Calculated results with some random noise added

A nearest-neighbor pair of a vacant Zr site and Si on the Hf site in Hf0.5Zr0.5O2 in hafnia's polar orthorhombic form, with Hf and Zr in alternate (001) planes was studied in approximate HSE06 (remark: Si_Hf–v_Zr(0) can rearrange into a lower defect; the host may rearrange around Si_Hf–v_Zr(0); the host may rearrange around Si_Hf–v_Zr(-1); Si_Hf–v_Zr can rearrange into a lower defect), where its transition level for 0/-1 relative to the VBM equals 1.45 eV. One Li atom in an interstitial position paired with In substituting for Hf at nearest-neighbour distance in monoclinic HfO2 was studied in approximate HSE06, where its neutral complex dissociation energy equals 5.24 eV. C in place of one O atom paired with Si replacing a Zr atom in monoclinic ZrO2 (P21/c) was studied in approximate HSE06, where its transition level for +2/-2 relative to the VBM equals 3.41 eV. Zn-site Sc with an adjacent Zn vacancy with charge -1 in ZnTe (F-43m) (zinc-blende) was studied in approximate r2SCAN, where its migration barrier (in all three dimensions) equals 1.43 eV. Within approximate HSE06, Mg on the Si sublattice in the first coordination shell of interstitial C in 4H-SiC (remark: Mg_Si–C_i can rearrange into a lower defect) is found to have a pair binding energy (Mg_Si(-1) + C_i(+1) → Mg_Si–C_i(0)) of 2.2 eV. The Ca_Ga-F_N pair in wurtzite GaN was studied in approximate HSE06, where its binding energy (Fermi level at mid-gap) equals 1.96 eV. Ge on Ga's site next to N on O's site in beta-Ga2O3 was studied in approximate HSE06 (remark: the host may rearrange around Ge_Ga–N_O(+3)), where its transition level above valence band (+3/+2) equals 1.19 eV. Within approximate HSE06, the Ge monovacancy in the first coordination shell of interstitial H in α-quartz GeO2 (P3121) (remark: v_Ge–H_i(+1) can rearrange into a lower defect; v_Ge–H_i can rearrange into a lower defect) is found to have a ε(+1/0) referenced to the valence band edge of 1.93 eV. An extra O atom between lattice sites immediately neighbouring Al occupying one Ga site in InGaZnO4 (P2/m) (an ordered alloy) was studied in approximate HSE06, where its +2/+1 level relative to the VBM equals 0.59 eV. Within approximate HSE06, a complex of a hydrogen atom at an interstitial site and a hydrogen interstitial in MgO (Fm-3m) is found to have a transition level above valence band (+2/0) of 3.39 eV. Within approximate HSE06, the Li-on-Al substitution in the first coordination shell of the B-on-Al substitution in w-AlN (remark: the host may rearrange around B_Al–Li_Al(+1)) is found to have a (+1/0) level measured from the valence band maximum of 1.38 eV. P on the Te site beside an Ag_Cd substitution in zinc-blende CdTe was studied in approximate HSE06 (remark: the host may rearrange around Ag_Cd–P_Te(0)), where its thermodynamic +2/0 level above the valence band equals -0.22 eV. Within approximate HSE06, S at a site normally held by Si directly beside one Ni atom in an interstitial position in diamond cubic Si (Fd-3m) is found to have a fixed-charge binding energy (q = +2) of -0.03 eV. Within approximate HSE06, a Sn_Si substitution paired with interstitial Na in quartz (SiO2) (P3221) (remark: the host may rearrange around Sn_Si–Na_i(-1)) is found to have a E_C − ε(0/-1) of 2.78 eV. A vacancy left by a missing Ge atom adjacent to the V_Ge defect in diamond-cubic Ge (Fd-3m) was studied in approximate HSE06, where its transition level above valence band (-3/-4) equals 1.05 eV. Within approximate r2SCAN, Ca on the B site paired with a B vacancy in charge state -4 in BAs (zinc-blende) (remark: The guest and the vacancy have formal charges of one sign, so they may repel, and be kept together only by the definition; The r2SCAN search in 216 sites also met a path whose top is at only about 3.2 eV) is found to have a diffusion barrier (in all three dimensions) of 3.54 eV.